Estimates, from a fitted model

Columns: ML-estimated bandgap [electronvolts]; ML-estimated Debye temperature [K]
Cr<sub>2</sub>P<sub>4</sub>Pb<sub>3</sub>C<sub>16</sub> | 1.77 298
Fe(NdO<sub>2</sub>)<sub>2</sub> | 1.81 391
CdSi0.05Sn0.95P2 | 1.26 290
CsZn0.8Sn0.2I3 (Pnma) | 2.64 110
Hf<sub>1.97</sub>Te<sub>0.03</sub>O<sub>3</sub> | 1.38 413
Rb2BaGeS4 (P31) | 3.69 197
PdSe<sub>3</sub>Si | 1.58 182
Fe(IO<sub>3</sub>)<sub>2</sub> | 2.31 261
Sr8Al10Bi12O41 | 3.15 339
As<sub>2</sub>Pd<sub>3</sub>Se<sub>8</sub> | 1.32 161
AgNdO<sub>2</sub> | 3.40 255
La<sub>0.1</sub>Ce<sub>1.9</sub>Te<sub>3</sub> | 1.00 193
Na<sub>3</sub>Eu<sub>3</sub>IBr<sub>3</sub>O<sub>4</sub> | 2.46 214
LiBi<sub>5</sub>Te<sub>8</sub> | 0.23 157
H<sub>2</sub>Cl<sub>0.04</sub>O<sub>0.96</sub> | 7.53 400
Sm<sub>3</sub>MgInTe<sub>7</sub> | 1.14 188
Al<sub>0.3</sub>Sb<sub>1.7</sub>Se<sub>3</sub> | 1.04 182
RbNbP<sub>2</sub>S<sub>7</sub> | 2.18 195
Ga<sub>0.97</sub>In<sub>0.03</sub>As<sub>0.113</sub>Sb<sub>0.887</sub> | 0.64 273
Cs<sub>6</sub>Eu<sub>2</sub>AlSb<sub>5</sub> | 0.84 115
Sr3Sb2 | 1.20 198
La0.93Gd0.07O2 | 4.17 391
Cu<sub>0.01</sub>Li<sub>0.99</sub>EuCl<sub>3</sub> | 3.45 244
KFe<sub>2</sub>Se<sub>2.55</sub>S<sub>0.45</sub> | 0.62 186
RbGa2AgSe4 | 1.87 184
CaCuScSe<sub>0.9</sub>S<sub>2.1</sub> | 1.95 321
LiC<sub>2</sub>OCl<sub>3</sub> | 3.46 192
Pr<sub>2</sub>Sn<sub>2</sub>O<sub>6.98</sub>S<sub>0.02</sub> | 4.29 494
Sc0.7Zr0.5F3.3 | 3.29 388
Ag<sub>2</sub>CdSnSe<sub>3</sub>O (Cm) | 1.27 161
BaBiAlSe4 | 1.66 183
K2V(SnS3)2 | 1.35 210